Estimated by a model fitted to DFT

Formula & Functional & Remark & Result \\
\hline
cubic BaS(100)/tetragonal Sr2TiO4(001) & surrogate r²SCAN+rVV10 & - & work of interfacial separation 0.47 J/m² \\
monoclinic Pd5B2(100)/cubic ZrO2(110) & surrogate r²SCAN+rVV10 & this method failed a lab check: work of separation & work of interfacial separation 1.58 J/m² \\
cubic CoSi(110)/cubic YbHg(110) & surrogate r²SCAN+rVV10 & - & work of interfacial separation 2.5 J/m² \\
bcc Cr(100)/rhombohedral RbYS2(10-14) & surrogate r²SCAN+rVV10 & this method failed a lab check: work of separation & work of interfacial separation 0.8 J/m² \\
P63/mmc Os(10-11) on P63/mmc WS2(0001) & surrogate r²SCAN+rVV10 & this method failed a lab check: work of separation & work of interfacial separation 1.17 J/m² \\
1T-PdTe2(0001)/hexagonal VB2(10-12) & surrogate r²SCAN+rVV10 & - & work of interfacial separation 2.13 J/m² \\
tetragonal NiF2(110)/orthorhombic FeSe2(101) & surrogate r²SCAN+rVV10 & - & work of interfacial separation 0.4 J/m² \\
TiAl(101) deposited on Mo-terminated Mo3Si(001) & surrogate r²SCAN+rVV10 & this method has passed no lab check, and failed one on pairs that react & work of separation (WoS) 3.65 J/m² \\